Predictions of a model fitted to DFT (not first-principles results).

| crystal | symmetry | theory | estimated Eg [eV] |
|---|---|---|---|
| KGaCl4 | No. 52 | ML-DFT-HSE06 | 6.00 |
| CdAl4Sb4Se | Imm2 | ML-HSE06+D3 | 1.73 |
| Co2TePtO6 | R3 | ML-DFT-HSE06 | 2.79 |
| MgBe2S3 | R3m | ML-DFT-HSE06 | 3.66 |